Machine-learning estimates, not calculations

surrogate r2SCAN+rVV10 run on Fd-3m Ge(110) on Pca21 CoAsS(120) finished: work of interfacial separation = 1.27 J m-2
surrogate r2SCAN+rVV10 run on P6/mmm LaGa2(0001) on P-3m1 AgScSe2(10-10) (remark: this method failed a lab check: work of separation) finished: work of interfacial separation = 1.98 J m-2
surrogate r2SCAN+rVV10 run on titanium(III) oxide (0001) grown on silver(111) finished: work of interfacial separation = 1.83 J m-2
surrogate r2SCAN+rVV10 run on Fd-3m Bi2Ir2O7(111) on Fm-3m K2SnCl6(111) (remark: this method failed a lab check: work of separation) finished: work of interfacial separation = 0.66 J m-2
surrogate r2SCAN+rVV10 run on niobium(100) grown on cubic gallium nitride (110) (remark: this method failed a lab check: work of separation) finished: work of interfacial separation = 2.9 J m-2
surrogate r2SCAN+rVV10 run on copper vanadium selenide (100) grown on zinc silicon arsenide (100) finished: work of interfacial separation = 0.45 J m-2
surrogate r2SCAN+rVV10 run on Al(001) on B2O3(01−11) (trigonal boria structure) (remark: this method failed a lab check: a work of adhesion's change between two substrates) finished: work of separation (WoS) = 0.21 J m-2
surrogate r2SCAN+rVV10 run on osmium(0001) in contact with ruthenium diboride-type osmium diboride (110) (remark: this method has passed no lab check, and failed one on pairs that react) finished: work of separation (WoS) = 4.63 J m-2
surrogate r2SCAN+rVV10 run on R-3m PdCoO2(0001) on Pm-3m FeCo(110) finished: work of interfacial separation = 4.78 J m-2
surrogate r2SCAN+rVV10 run on Ti2AlC(0001) grown on AlInP2(100) [zincblende (110)] (remark: this method failed a lab check: work of separation) finished: work of interfacial separation = 3.02 J m-2
surrogate r2SCAN+rVV10 run on calcium sulfide (100) grown on magnesium germanide (111) finished: work of interfacial separation = 0.76 J m-2
surrogate r2SCAN+rVV10 run on dirhodium phosphide (110) grown on ditantalum boride (001) finished: work of interfacial separation = 4.49 J m-2
surrogate r2SCAN+rVV10 run on RuAl(110) on O-ended PtCoO2(0001) (delafossite structure) (remark: this method has passed no lab check, and failed one on pairs that react) finished: work of separation (WoS) = 3.62 J m-2
surrogate r2SCAN+rVV10 run on pentamolybdenum trisilicide (110) grown on indium(110) finished: work of interfacial separation = 2.39 J m-2
surrogate r2SCAN+rVV10 run on nickel carbide (10-14) grown on ditungsten carbide (010) finished: work of interfacial separation = 5.25 J m-2
surrogate r2SCAN+rVV10 run on potassium(110) in contact with rock salt-type niobium nitride (001) (remark: this method has passed no lab check, and failed one on pairs that react) finished: work of separation (WoS) = 0.65 J m-2